Q: What does ML-HSE06 on a learned potential's paths give for migration of the H vacancy in C15H15NO4 (space group P-1) (ion charge: 3, path: the easiest)?
A: The activation energy for migration is 0.7 eV.

Q: What does ML-r2SCAN+rVV10 on a learned potential's paths give for interstitial In diffusion in InTl3Sb4 (space group P-31m) (ion charge: 3, path: the easiest)?
A: The activation energy for migration is 0.4 eV.

Task: estimate the ML-HSE06 on a learned potential's paths result for Ba migration by the vacancy mechanism in Ba3Ca3Mo2N8 (space group P212121) (charge: 3, path: the easiest).
Answer: activation energy for migration 1.2 eV

Task: estimate the ML-r2SCAN+rVV10 on a learned potential's paths result for interstitial Te diffusion in zinc-blende ZnTe (path: the easiest).
Answer: activation energy for migration 0.1 eV

Task: estimate the ML-r2SCAN on a learned potential's paths result for Ca migration by the interstitial mechanism in CaTiO3 (space group P4mm) (charge: 2, path: the easiest).
Answer: activation energy for migration 0.6 eV

Q: What does ML-r2SCAN+rVV10 on a learned potential's paths give for migration of the Y vacancy in YCuTeS (space group P21/c) (ion charge: 1, path: the easiest)?
A: The activation energy for migration is 1.5 eV.

Task: estimate the ML-r2SCAN on a learned potential's paths result for interstitial O diffusion in infinite-layer BaCuO2 (path: the easiest).
Answer: activation energy for migration 1.3 eV

Q: What does ML-HSE06 on a learned potential's paths give for migration of the Cd vacancy in Hg2Cd3SeS4 (space group P1) (ion charge: 2, path: the easiest)?
A: The activation energy for migration is 0.8 eV.